* Au3Ni2Ta3 (#71): ML-r2SCAN meta-GGA elastic stiffness constant C11 259 GPa
* GdCd2SnB2Pt2 (P1): ML-r2SCAN meta-GGA elastic stiffness constant C11 178 GPa
* V5In4Zn (C2): ML-r2SCAN meta-GGA elastic stiffness constant C11 151 GPa
* AuOTb (#129): ML-r2SCAN meta-GGA elastic stiffness constant C11 181 GPa
* CaIr2Rh (#194): ML-r2SCAN meta-GGA elastic stiffness constant C11 301 GPa
* AuIn2Mo8Nb15Sc4 (#1): ML-r2SCAN meta-GGA elastic stiffness constant C11 249 GPa
* CuGe2In3Se2 (#115): ML-r2SCAN+rVV10 elastic stiffness constant C11 100 GPa
* C40H24F4N2O8Rh2 (#2): ML-r2SCAN+rVV10 elastic stiffness constant C11 20 GPa
* LaPSSr (#160): ML-r2SCAN+rVV10 elastic stiffness constant C11 117 GPa
* AlNbRu2 (#123): ML-r2SCAN meta-GGA elastic stiffness constant C11 398 GPa
* Ca16Cr7Fe8RuO40 (Pnma): ML-r2SCAN+U elastic stiffness constant C11 265 GPa
* ZnNi2P (P222): ML-r2SCAN meta-GGA elastic stiffness constant C11 252 GPa